Estimated by a model fitted to DFT

Within estimated r2SCAN+rVV10, Pnma ZrGe(110) on Cmcm LaRh(010) is found to have an interface separation energy of 1.9 J/m^2.
Pm-3m UO3(100) on Fd-3m Ge(110) was studied in estimated r2SCAN+rVV10, where its interface separation energy equals 1.03 J/m^2.
Within estimated r2SCAN+rVV10, orthorhombic zirconium disilicide (010) grown on 4H silicon carbide (11-20) (remark: this method failed a lab check: work of separation) is found to have an interface separation energy of 3.65 J/m^2.
Im-3m V(100) on I4/m Ti5Te4(110) was studied in estimated r2SCAN+rVV10, where its interface separation energy equals 2.24 J/m^2.
Within estimated r2SCAN+rVV10, P-6m2 TaN(11-20) on P-3m1 BaMg2Bi2(0001) (remark: this method failed a lab check: work of separation) is found to have an interface separation energy of 2.21 J/m^2.
tetragonal NbIr (101) grown on orthorhombic lead zirconate (011) was studied in estimated r2SCAN+rVV10 (remark: this method failed a lab check: work of separation), where its interface separation energy equals 2.19 J/m^2.
CuPd (110) bonded to C40-type tantalum disilicide (0001) was studied in estimated r2SCAN+rVV10 (remark: this method has passed no lab check, and failed one on pairs that react), where its work of interfacial separation per unit area equals 4.04 J/m^2.
Fm-3m Co(110) on Pm-3n Nb3Sn(110) was studied in estimated r2SCAN+rVV10, where its interface separation energy equals 4.68 J/m^2.
Within estimated r2SCAN+rVV10, C2/m NbTe2(10-1) on Fd-3m La2Sn2O7(100) (remark: this method failed a lab check: work of separation) is found to have an interface separation energy of 0.69 J/m^2.
monoclinic Pt5Se4 (001) grown on tetragonal CdZnTe2 (100) [zincblende (110)] was studied in estimated r2SCAN+rVV10 (remark: this method failed a lab check: work of separation), where its interface separation energy equals 0.79 J/m^2.
cubic holmium nitride (100) grown on rhombohedral neodymium aluminate (01-12) was studied in estimated r2SCAN+rVV10, where its interface separation energy equals 1.22 J/m^2.
hexagonal PtSn (10-11) grown on cubic hafnium nitride (100) was studied in estimated r2SCAN+rVV10, where its interface separation energy equals 2.58 J/m^2.